Estimates, from a fitted model

ML-estimated electrical resistivity [μΩ·cm]
Na1.8Mo4.5W1.5Se6: 117
Ti5Fe2Te2: 207
Sr2Fe: 71
Ca0.9Ni13.1Ge7: 80
ZrBiPt: 206
BiYAsO: 124
NdV4Sb12: 165
FeIr2LaNiSi2: 149
Sb1.7As0.3: 68
Yb2Fe15Co9: 30.0
WSi0.1P1.9 (C2/m): 124
Ca5MnHg3: 47.6
Y4MnFe: 219
LaGa3Pd: 37.3
BaNi2Ta4: 127
BIr: 33.7